{"compound": "AgMg(110) on YPO4(100) (zircon structure)", "method": "ML-r2SCAN+rVV10", "remark": "this method failed a lab check", "work of separation [J/m^2]": 0.8}
{"compound": "amorphous Y48Ge38Al14 oxide", "method": "ML-r²SCAN", "remark": "a learned potential made the glass", "form. energy [eV atom⁻¹]": -3.0}